Q: What does ML-r2SCAN give for the (0001) surface of Ca3PbS4 [R-3m]?
A: The surface energy γ is 0.52 J m-2.

Q: What does ML-r²SCAN+rVV10 give for the (100) surface of Y4Ir9B2 [P2]?
A: The surface energy γ is 2.44 J m-2.

Task: estimate the ML-r2SCAN result for the (111) O₆Sr₂TaY surface [P2₁/c].
Answer: surface energy γ 1.27 J m-2

Task: estimate the ML-r2SCAN result for the (111) Hg₃S₂Se surface [P4₂/mnm].
Answer: surface energy γ 0.18 J m-2